Source of all values: a machine-learned model estimating the named method's output, not calculations or measurements. Some random noise has been added.

Next is one Cr atom in an interstitial position at the Ge(111) face beneath a layer of PdSi (remark: an idealized interface), where ML-r2SCAN puts the dopant segregation energy at -2.0 eV.
The short answer is that the ML-HSE06 neutral binding energy (referenced to the two isolated neutral defects, positive if pairing is favoured) for Sr substituting for Ge and one vanadium atom in an interstitial position on neighbouring sites in rutile GeO2 is 5.6 eV.
[ML-HSE06] The pairwise binding energy for BeO (P63mc) containing substitutional Ga on the Be site and the Pt_Be substitutional defect as nearest neighbours (remark: all defects neutral) is 1.5 eV.
Evaluating the neutral-pair binding energy (positive when the pair is more stable than its separate neutral parts) for the nearest-neighbour pair of an extra Cu atom between lattice sites and one Ru atom in an interstitial position in germanium with ML-HSE06 gives 0.71 eV.
Within the ML-r2SCAN+rVV10 approximation, the relaxed adhesion energy (work per area to split the interface, minimized over which surface keeps the impurity) for TiN(001) bonded to baddeleyite-type HfO2(111) with an amount of Zr equivalent to 0.33 ML in between (remark: this method failed a lab check: a work of adhesion's change between two substrates) takes the value 1.9 J/m².
The short answer is that the ML-r2SCAN segregation energy (energy change on moving the dopant from inside the semiconductor to its most stable interface site) for Sb on a host lattice site at the Ge(111) face beneath a layer of Sr (remark: an idealized interface) is -1.50 eV.
For the Sn(100)/SiC(11-20) (4H structure) interface with S at a dose of 8.4e14 cm^-2 (remark: not checked against measurements), we find the ML-r2SCAN relaxed interfacial work of separation to be 0.76 J/m2.
For the Te2Mg2V cluster in silicon, ML-HSE06 gives the total neutral-cluster binding energy as about 9.38 eV.
In the case of the Cd (hcp)/SiGe(110) heterointerface hosting N at an interstitial site (remark: an idealized interface), the dopant segregation energy (positive if the dopant prefers the semiconductor interior to every interface site) from ML-r2SCAN is -1.2 eV.
The total association energy (energy released when the vacancy and all dopants come together, all species neutral) for a complex of one vacancy and one Zn and three S on adjoining lattice sites in silicon, according to ML-HSE06, is 10.0 eV.
